A fitted model's guesses for known or invented materials:

At the ML-r²SCAN+rVV10 with HSE06 band edges level, monolayer PdS2 contacted by Ag(110) (remark: this method failed a lab check) shows an electron injection barrier of 0.44 eV.

According to ML-r²SCAN+rVV10 with HSE06 band edges, monolayer MoS2 contacted by Nb(100) (remark: this method failed a lab check) has an electron injection barrier of 0.85 eV.